These calculated values have been blurred a little, so none is exact.

The approximate r2SCAN meta-GGA value of the vacancy–solute binding energy (positive values indicate attraction) for diffusion of the Zn_Ag-Va_Ag complex in fcc Ag is about 0.05 eV.
With approximate r2SCAN meta-GGA, the vacancy–solute binding energy (positive values indicate attraction) for W migration by the vacancy mechanism in Pt (Fm-3m, fcc, on Pt's site, paired with a vacancy of Pt) is about 0.06 eV.
The vacancy–solute binding energy (positive values indicate attraction) obtained with approximate r2SCAN meta-GGA for Ag migration by the vacancy mechanism in Pt (Fm-3m, fcc, on Pt's site, paired with a vacancy of Pt) is about -0.08 eV.
For diffusion of the Pd_Ru-Va_Ru complex in hcp Ru, we find the approximate r2SCAN meta-GGA vacancy–solute binding energy (positive values indicate attraction) to be about 0.25 eV.
Evaluating the vacancy–solute binding energy (positive values indicate attraction) for diffusion of the W_Cu-Va_Cu complex in fcc Cu with approximate r2SCAN meta-GGA gives about 0.0 eV.
For diffusion of the Mg_Ru-Va_Ru complex in hcp Ru, the approximate r2SCAN meta-GGA vacancy–solute binding energy (positive values indicate attraction) is 0.29 eV.
For diffusion of the Ga_Mo-Va_Mo complex in bcc Mo, the vacancy–solute binding energy (positive values indicate attraction) at the approximate r2SCAN meta-GGA level of theory is 0.3 eV.
Note on diffusion of the Ti_Au-Va_Au complex in fcc Au: vacancy–solute binding energy (positive values indicate attraction) with approximate r2SCAN meta-GGA is about 0.1 eV.
Our approximate r2SCAN meta-GGA estimate of the vacancy–solute binding energy (positive values indicate attraction) for diffusion of the Zr_Ti-Va_Ti complex in hcp Ti is 0.20 eV.
Checked the approximate r2SCAN meta-GGA vacancy–solute binding energy (positive values indicate attraction) for diffusion of the Cr_Cu-Va_Cu complex in fcc Cu and got 0.06 eV.
